Within ML-r2SCAN, Sc₂Cr₃N₆ in No. 193 is found to have a formation enthalpy of -1.1 eV per atom.
C(110) (diamond structure) with a Pd(111) overlayer was studied in ML-r2SCAN+rVV10 with HSE06 band edges, where its n-type SBH equals 4.0 eV.
Within ML-HSE06, CuGe₂Si₂O₇ in No. 2 is found to have a static k value of 6.4.
Within ML-r2SCAN+U, NiSn₂O₅(010) surface in No. 14 is found to have a surface formation energy of 1.4 J m⁻².
Within ML-r2SCAN, AuInSnSe₃ in No. 63 is found to have an estimated band gap of 0.5 eV.
YF₃(001) (β-YF3 type) with a Pt(001) overlayer was studied in ML-r2SCAN+rVV10 (remark: this method failed a lab check), where its work of separation (WoS) equals 0.7 J m⁻².
Y₃GaO₆ in No. 36 was studied in ML-r2SCAN, where its compression modulus equals 151 GPa.
La5Pt3 in P4/ncc was studied in ML-r2SCAN, where its compression modulus equals 60 GPa.
the VTe₂ homobilayer was studied in ML-r2SCAN+rVV10 (remark: this method failed a lab check), where its interlayer separation energy equals 0.36 J m⁻².
Within ML-r2SCAN+rVV10 with HSE06 band edges, CaMg₂As₂(101̄1)/tetragonal HfO₂(001) is found to have a band offset VBM(CaMg₂As₂) − VBM(HfO₂) of 4.6 eV.
the InGaP (In fraction 0.625)/Al₀.₂₅Ga₀.₇₅As₀.₇₅Sb₀.₂₅ heterojunction on GaSb(110) was studied in ML-HSE06 + SOC (remark: this method failed a lab check), where its band offset VBM(In₀.₆₂₅Ga₀.₃₇₅P) − VBM(Al₀.₂₅Ga₀.₇₅As₀.₇₅Sb₀.₂₅) equals -0.4 eV.
Bi₂Rh₂C₃Cl₂O₁₅ in No. 2 was studied in ML-r2SCAN, quasi-harmonic to first order, where its mean linear thermal expansion coefficient at room temperature from r2SCAN equals 10 ×10⁻⁶ K⁻¹.